Machine-learning estimates, not calculations

We ran surrogate r²SCAN+rVV10 on tetragonal MnPt (001) on top of tetragonal Sr₂TiO₄ (001) (remark: this method failed a lab check: work of separation) and found that its work of separation W_sep is 1.4 J/m².

When hexagonal Ti₃AlC₂ (0001) on top of orthorhombic KCuO₂ (110) is calculated with surrogate r²SCAN+rVV10 (remark: this method failed a lab check: work of separation), the work of separation W_sep is 6.5 J/m².

We ran surrogate r²SCAN+rVV10 on hexagonal TlInS₂ (0001) on top of tetragonal BaS₃ (101) and found that its work of separation W_sep is 0.4 J/m².

When Pt₃Sn (111) deposited on TaN-terminated TaN (101̄1) (tungsten carbide type) is calculated with surrogate r²SCAN+rVV10 (remark: this method has passed no lab check, and failed one on pairs that react), the work of separation W_sep is 2.8 J/m².

We ran surrogate r²SCAN+rVV10 on cubic Ag (111) on top of GaSe (0001) (P6̄m2) (remark: this method failed a lab check: work of separation) and found that its work of separation W_sep is 0.5 J/m².

When cubic LiGa (111) on top of cubic AuZn (100) is calculated with surrogate r²SCAN+rVV10, the work of separation W_sep is 1.8 J/m².

We ran surrogate r²SCAN+rVV10 on cubic HoTl (110) on top of hexagonal ZnO (112̄0) (remark: this method failed a lab check: work of separation) and found that its work of separation W_sep is 2.2 J/m².

When cubic YNi₂ (111) on top of cubic ScNiBi (110) is calculated with surrogate r²SCAN+rVV10 (remark: this method failed a lab check: work of separation), the work of separation W_sep is 2.6 J/m².

We ran surrogate r²SCAN+rVV10 on I4/mcm CuAl2(110) on P63/mmc Sr(0001) and found that its work of separation W_sep is 1.7 J/m².

When orthorhombic CaAg (111) on top of cubic Ir (111) is calculated with surrogate r²SCAN+rVV10, the work of separation W_sep is 3.1 J/m².

We ran surrogate r²SCAN+rVV10 on orthorhombic V₃B₄ (001) on top of hexagonal LiNbO₂ (0001) (remark: this method failed a lab check: work of separation) and found that its work of separation W_sep is 0.8 J/m².

When Pm-3m Cu3Au(100) on P-1 Nb2Se9(001) is calculated with surrogate r²SCAN+rVV10 (remark: this method failed a lab check: work of separation), the work of separation W_sep is 1.6 J/m².

When hexagonal Nb₂GaC (0001) on top of trigonal IrGe₄ (0001) is calculated with surrogate r²SCAN+rVV10, the work of separation W_sep is 4.1 J/m².

We ran surrogate r²SCAN+rVV10 on rhombohedral ZnTiO₃ (101̄4) on top of monoclinic NdCuS₂ (001) and found that its work of separation W_sep is 0.9 J/m².

We ran surrogate r²SCAN+rVV10 on rhombohedral Bi₄Se₃ (0001) on top of tetragonal MoO₂ (101) and found that its work of separation W_sep is 0.8 J/m².

When cubic Nb (100) on top of hexagonal ThIr₅ (101̄0) is calculated with surrogate r²SCAN+rVV10, the work of separation W_sep is 5.7 J/m².